Within ML-DFT (r2SCAN), GaAg2BTe4 [I-4, No. 82] (at T = 300 K) is found to have a lattice thermal diffusivity of 0.7 mm²/s.
Within ML-DFT (r2SCAN), CeLi2Cl6 [P321, No. 150] (at T = 300 K) is found to have a lattice thermal diffusivity of 0.5 mm²/s.
NiY6O12 [P-3m1, No. 164] (at T = 300 K) was studied in ML-DFT (r2SCAN), where its lattice thermal diffusivity equals 1.5 mm²/s.
Within ML-DFT (r2SCAN), RbSb2S4 [P-1, No. 2] (at T = 300 K) is found to have a lattice thermal diffusivity of 0.6 mm²/s.
SnMgCu2SeS3 [Cm, No. 8] (at T = 300 K) was studied in ML-DFT (r2SCAN), where its lattice thermal diffusivity equals 3.1 mm²/s.
Ga3As3S3I3Cl7 [P21/c, No. 14] (at T = 300 K) was studied in ML-r²SCAN+rVV10, where its lattice thermal diffusivity equals 0.31 mm²/s.
Within ML-DFT (r2SCAN), SnPS [P213, No. 198] (at T = 300 K) is found to have a lattice thermal diffusivity of 1.0 mm²/s.
Within ML-DFT (r2SCAN), Zn3Zr4MgO12 [P21/m, No. 11] (at T = 300 K) is found to have a lattice thermal diffusivity of 1.3 mm²/s.
LiSe [I4/mcm, No. 140] (at T = 300 K) was studied in ML-r²SCAN+rVV10, where its lattice thermal diffusivity equals 1.1 mm²/s.
HfSnSr2O6 [P21/c, No. 14] (at T = 300 K) was studied in ML-DFT (r2SCAN), where its lattice thermal diffusivity equals 1.8 mm²/s.
PdCaO2 [C2/m, No. 12] (at T = 300 K) was studied in ML-DFT (r2SCAN), where its lattice thermal diffusivity equals 9 mm²/s.
AlGaAg2Se4 [I-4, No. 82] (at T = 300 K) was studied in ML-DFT (r2SCAN), where its lattice thermal diffusivity equals 0.4 mm²/s.
ErNdSbAsO8 [P21/c, No. 14] (at T = 300 K) was studied in ML-DFT (r2SCAN), where its lattice thermal diffusivity equals 1.9 mm²/s.
Within ML-r²SCAN+rVV10, Li2TeS3 [P21/c, No. 14] (at T = 300 K) is found to have a lattice thermal diffusivity of 0.7 mm²/s.
ScNa3I6 [P-31c, No. 163] (at T = 300 K) was studied in ML-r²SCAN+rVV10, where its lattice thermal diffusivity equals 0.4 mm²/s.
Within ML-DFT (r2SCAN), RhTiTe [F-43m, No. 216] (at T = 300 K) is found to have a lattice thermal diffusivity of 3.3 mm²/s.